Rough figures, taken from calculations and perturbed at random.

Approximate r2SCAN (VASP, on a learned potential's structure, coarse mesh) | a Σ = 11 (113) CSL boundary in iridium with one H atom in each of voids 1 and 2 and Si in place of the tightly packed Ir atom | mean segregation energy ΔE_seg per point defect | -0.5 eV
According to approximate r2SCAN (Ansatz, on a learned potential's structure, grain ang: 14, mesh ang: 32, relaxed ang: 10), the mean segregation energy ΔE_seg per point defect for the Cu Σ7(123) GB co-doped with S (interstitial site 3) and C (tight substitutional site) in a 2× cell equals about -1.0 eV.
For a Σ27(115) grain boundary in Ir with P in hole 1, we find the approximate r2SCAN (VASP, on a learned potential's structure, coarse mesh) mean segregation energy ΔE_seg per point defect to be -3.2 eV.
Note that the approximate r2SCAN (VASP, on a learned potential's structure, cutoff ev: 450, grain ang: 14, mesh ang: 32, relaxed ang: 9, semicore: True) mean segregation energy ΔE_seg per point defect for the O-segregated Σ3(112) Mo GB (3-fold cell, interstitial site 2) is about -1.26 eV.
Approximate DFT (r2SCAN) predicts the mean segregation energy ΔE_seg per point defect for Rh Σ11(113) GB + N_i (site 1, 2× supercell) to be about -0.4 eV.
Approximate LDA (VASP, on a learned potential's structure, mesh ang: 32) mean segregation energy ΔE_seg per point defect for the Ru (31-40) GB + S interstitial (site #1): about -2.22 eV.
If approximate HSE06 (Ansatz, on a learned potential's structure, coarse mesh) is used for a Σ17(410) grain boundary in Cu with O for its roomy atom, the resulting mean segregation energy ΔE_seg per point defect is -0.90 eV.
In the case of a (10-14) grain boundary in Ru, second form, with O in hole 2, the mean segregation energy ΔE_seg per point defect from approximate LDA (VASP, on a learned potential's structure, grain ang: 14, relaxed ang: 3) is about -2.58 eV.
With approximate r2SCAN (VASP, on a learned potential's structure, coarse mesh), the mean segregation energy ΔE_seg per point defect for Mo Σ9(221) GB + V_Mo (loose site) is -0.1 eV.
Property: mean segregation energy ΔE_seg per point defect; system: the Ru (20-21) GB + O interstitial (site #1); approximate r2SCAN (VASP, on a learned potential's structure, coarse mesh) value: -1.3 eV.
Turning to a Σ9(114) molybdenum bicrystal with oxygen occupying grain-boundary interstice 2, the approximate DFT (r2SCAN) mean segregation energy ΔE_seg per point defect amounts to about -2.23 eV.
